Estimates for ideal, clean interfaces

| formula | method | work of separation [J/m²] |
|---|---|---|
| YScO₃(100)/YTaO₄(001) interface | ML-predicted r2SCAN+rVV10 | 1.97 |
| Nb₃Se₄(101̄0)/Cu₃Al(100) interface | ML-predicted r2SCAN+rVV10 | 1.43 |